formula & theory & remark & result \\
\hline
ZnSe/In$_{0.375}$Ga$_{0.625}$P heterostructure on GaSb(001) & ML-HSE06 with spin–orbit coupling & this method failed a lab check & VBM of ZnSe relative to In$_{0.375}$Ga$_{0.625}$P -0.47 eV \\
CdS$_{0.3125}$Te$_{0.6875}$/In$_{0.3125}$Ga$_{0.6875}$As$_{0.5625}$Sb$_{0.4375}$ heterostructure on AlSb(110) & ML-HSE06 with spin–orbit coupling & this method failed a lab check & VBM of CdS$_{0.3125}$Te$_{0.6875}$ relative to In$_{0.3125}$Ga$_{0.6875}$As$_{0.5625}$Sb$_{0.4375}$ -0.65 eV \\
Al$_{0.125}$Ga$_{0.875}$As$_{0.75}$Sb$_{0.25}$/Ge heterostructure on InAs(001) & ML-HSE06 with spin–orbit coupling & this method failed a lab check & VBM of Al$_{0.125}$Ga$_{0.875}$As$_{0.75}$Sb$_{0.25}$ relative to Ge -0.39 eV \\
Hg$_{0.3125}$Zn$_{0.6875}$Se$_{0.875}$Te$_{0.125}$/In$_{0.4375}$Al$_{0.5625}$Sb heterostructure on AlSb(001) & ML-HSE06 with spin–orbit coupling & this method failed a lab check & VBM of Hg$_{0.3125}$Zn$_{0.6875}$Se$_{0.875}$Te$_{0.125}$ relative to In$_{0.4375}$Al$_{0.5625}$Sb -0.70 eV \\
In$_{0.3125}$Al$_{0.5}$Ga$_{0.1875}$As/InAs$_{0.4375}$P$_{0.5625}$ heterostructure on InP(001) & ML-HSE06 with spin–orbit coupling & this method failed a lab check & VBM of In$_{0.3125}$Al$_{0.5}$Ga$_{0.1875}$As relative to InAs$_{0.4375}$P$_{0.5625}$ -0.03 eV \\
In0.3125Ga0.6875As0.5625Sb0.4375/Zn0.8125Mg0.1875S0.1875Se0.8125 on InAs(001) & ML-HSE06 with spin–orbit coupling & this method failed a lab check & VBM of In$_{0.3125}$Ga$_{0.6875}$As$_{0.5625}$Sb$_{0.4375}$ relative to Zn$_{0.8125}$Mg$_{0.1875}$S$_{0.1875}$Se$_{0.8125}$ 1.19 eV \\
In0.4375Ga0.5625As/Zn0.375Cd0.125Mg0.5S on ZnTe(001) & ML-HSE06 with spin–orbit coupling & this method failed a lab check & VBM of In$_{0.4375}$Ga$_{0.5625}$As relative to Zn$_{0.375}$Cd$_{0.125}$Mg$_{0.5}$S 1.59 eV \\
Zn$_{0.375}$Cd$_{0.625}$Se/In$_{0.8125}$Al$_{0.1875}$P heterostructure on Zn$_{0.4375}$Cd$_{0.5625}$Se(001) & ML-HSE06 with spin–orbit coupling & this method failed a lab check & VBM of Zn$_{0.375}$Cd$_{0.625}$Se relative to In$_{0.8125}$Al$_{0.1875}$P -0.32 eV \\
Al$_{0.1875}$Ga$_{0.8125}$As/Ge heterostructure on GaAs(001) & ML-HSE06 with spin–orbit coupling & this method failed a lab check & VBM of Al$_{0.1875}$Ga$_{0.8125}$As relative to Ge -0.69 eV \\
Al$_{0.1875}$Ga$_{0.8125}$Sb/In$_{0.125}$Al$_{0.5}$Ga$_{0.375}$Sb heterostructure on Zn$_{0.5}$Cd$_{0.5}$Te(001) & ML-HSE06 with spin–orbit coupling & this method failed a lab check & VBM of Al$_{0.1875}$Ga$_{0.8125}$Sb relative to In$_{0.125}$Al$_{0.5}$Ga$_{0.375}$Sb 0.18 eV \\
GaSb/Al0.75Ga0.25Sb on InAs(001) & ML-HSE06 with spin–orbit coupling & this method failed a lab check & VBM of GaSb relative to Al$_{0.75}$Ga$_{0.25}$Sb 0.33 eV \\
In$_{0.25}$Ga$_{0.75}$As$_{0.25}$P$_{0.75}$/Ge heterostructure on In$_{0.43}$Ga$_{0.57}$As(001) & ML-HSE06 with spin–orbit coupling & this method failed a lab check & VBM of In$_{0.25}$Ga$_{0.75}$As$_{0.25}$P$_{0.75}$ relative to Ge -0.72 eV \\
GaSb/In$_{0.6875}$Al$_{0.25}$Ga$_{0.0625}$P$_{0.375}$Sb$_{0.625}$ heterostructure on GaSb(001) & ML-HSE06 with spin–orbit coupling & this method failed a lab check & VBM of GaSb relative to In$_{0.6875}$Al$_{0.25}$Ga$_{0.0625}$P$_{0.375}$Sb$_{0.625}$ 0.30 eV \\
Ge/Hg$_{0.0625}$Zn$_{0.9375}$S$_{0.0625}$Se$_{0.9375}$ heterostructure on Ge(110) & ML-HSE06 with spin–orbit coupling & this method failed a lab check & VBM of Ge relative to Hg$_{0.0625}$Zn$_{0.9375}$S$_{0.0625}$Se$_{0.9375}$ 1.44 eV \\
In0.4375Al0.375Ga0.1875As/InP on GaAs(001) & ML-HSE06 with spin–orbit coupling & this method failed a lab check & VBM of In$_{0.4375}$Al$_{0.375}$Ga$_{0.1875}$As relative to InP 0.26 eV \\
In$_{0.0625}$Al$_{0.9375}$As/GaAs$_{0.5}$P$_{0.5}$ heterostructure on GaAs(001) & ML-HSE06 with spin–orbit coupling & this method failed a lab check & VBM of In$_{0.0625}$Al$_{0.9375}$As relative to GaAs$_{0.5}$P$_{0.5}$ -0.36 eV \\